Surrogate-model predictions

Task: estimate the surrogate HSE06 result for the nearest-neighbour configuration of one P atom in place of a host O atom and the N interstitial in monoclinic HfO2 in P21/c (remark: shallow levels aren't counted).
Answer: +1/0 level below the conduction band minimum 2.77 eV